ML estimates for known or invented materials (not simulated directly).

We ran ML-r²SCAN+rVV10 on the 1L-GeSe/titanium disulfide interface and found that its unrelaxed work of separation is 0.38 J/m².
When Ag alloyed with Tl (T = 400 K) is calculated with ML-DFT-r2SCAN, the free energy of segregation to grain boundaries is -0.28 eV.
When Bi3InLa8P2Te2 in P3m1 is calculated with ML-r²SCAN+rVV10, the plasma frequency is 1.54 eV.
We ran ML-DFT-r2SCAN on RbH2AsO4 in Fdd2 and found that its hole mass is 16.7 m_e.